Calculated results with some random noise added

4H-SiC, B on the Si site adjacent to a C-on-Si antisite defect | approximate HSE06 | transition level above valence band (0/-1): 0.73 eV
wurtzite GaN in P63mc, Ca on Ga's site next to interstitial H | approximate HSE06 | transition level above valence band (+1/0): -0.61 eV
ZB InP, C on the P site adjacent to O on the P site | approximate HSE06 | binding energy (positive if they attract) (between neutral defects): 1.55 eV
diamond cubic Si, vacancy adjacent to F in an interstitial position | approximate HSE06 | binding energy (positive if they attract) (v_Si(0) + F_i(+1) → v_Si–F_i(+1)): 1.73 eV
rutile SnO2 in #136, Al on the Sn site adjacent to F on the O site | approximate HSE06 | transition level above valence band (+1/0): 0.91 eV
bixbyite In2O3 in Ia-3, Al on In's site next to Zr on In's site | approximate HSE06 | binding energy (positive if they attract) (Al_In(0) + Zr_In(+1) → Al_In–Zr_In(+1)): -0.2 eV
α-quartz SiO2 in P3221, C on O's site next to interstitial Cu | approximate HSE06 | binding energy (positive if they attract) (C_O(-2) + Cu_i(+1) → C_O–Cu_i(-1)): 3.34 eV
A-type La2O3, lanthanum–oxygen divacancy | approximate HSE06 (remark: the host may rearrange around v_La–v_O(+1)) | transition level above valence band (+1/-1): 1.61 eV
wurtzite AlN in #186, Be on the Al site adjacent to Ti on the Al site | approximate HSE06 | transition level above valence band (0/-1): 3.98 eV
cubic ZnS, zinc divacancy | approximate HSE06 (remark: v_Zn–v_Zn(-4) is lower with its parts further apart; v_Zn–v_Zn(-4) may not be converged; v_Zn–v_Zn can rearrange into a lower defect) | binding energy (positive if they attract) (v_Zn(-2) + v_Zn(-2) → v_Zn–v_Zn(-4)): -1.5 eV
2H-WSe2, Cl on the Se site adjacent to O on the Se site | approximate HSE06 | binding energy (positive if they attract) (between neutral defects): 0.3 eV
baddeleyite-type HfO2, oxygen divacancy | approximate HSE06 | binding energy (positive if they attract) (v_O(+2) + v_O(+2) → v_O–v_O(+4)): -0.88 eV
ordered Hf0.5Zr0.5O2 in #7, La on the Zr site adjacent to Ta on the Hf site, ordered alloy structure | approximate HSE06 (remark: some electrons of La_Zr–Ta_Hf(-4) may be the host's own) | transition level above valence band (-1/-4): 4.59 eV
BN in F-43m, As migration by the interstitial mechanism, zinc-blende, charge -1 | approximate HSE06 | migration barrier (in all three dimensions): 6.84 eV
rhombohedral YOF, diffusion of interstitial Zn, q=+2 | approximate r2SCAN | migration barrier (within the (0 0 1) plane): 3.11 eV
diamond-cubic Ge in #227, substitutional Si impurity adjacent to a substitutional Si impurity | approximate HSE06 | binding energy (positive if they attract) (Si_Ge(0) + Si_Ge(0) → Si_Ge–Si_Ge(0)): 0.48 eV
β-Ga2O3, Zr on the Ga site adjacent to H in an interstitial position | approximate HSE06 | binding energy (positive if they attract) (between neutral defects): 0.18 eV
α-Al2O3 in R-3c, Ga on Al's site next to Zr on Al's site | approximate HSE06 (remark: some electrons of Ga_Al–Zr_Al(-2) may be the host's own) | transition level above valence band (-1/-2): 7.93 eV
zinc blende GaP, Te on the P site | approximate HSE06 (remark: the host may rearrange around Te_P(-1); at or just beyond a band edge in HSE06) | transition level below conduction band (+1/-1): 0 eV
ZnGaInO4 in #10, Li on the Zn site adjacent to Si on the Ga site, ordered alloy structure | approximate HSE06 | binding energy (positive if they attract) (Fermi level at the valence band's top): -0.13 eV
wurtzite ZnO, diffusion of interstitial vanadium, q=+2, unpaired electrons: 3 | approximate HSE06 (remark: In r2SCAN a form with the displaced host atom further from the guest, or the host further rearranged, lies up to 0.2 eV below the lowest compact form; At the lowest form or the saddle a carrier is only weakly bound, and spreads over much of the supercell) | migration barrier (within the (0 0 1) plane): 0.73 eV
argutite (GeO2), Ga on the Ge site adjacent to Sb on the Ge site | approximate HSE06 | binding energy (positive if they attract) (Ga_Ge(-1) + Sb_Ge(+1) → Ga_Ge–Sb_Ge(0)): 0.72 eV
monoclinic ZrO2 in P21/c, Ga on Zr's site next to Mg on Zr's site | approximate HSE06 | binding energy (positive if they attract) (Ga_Zr(-1) + Mg_Zr(-2) → Ga_Zr–Mg_Zr(-3)): -0.26 eV
ZrSiO4 in I41/amd, Mg migration by the interstitial mechanism, zircon-type, charge +2 | approximate r2SCAN | migration barrier (along [0 0 1]): 0.12 eV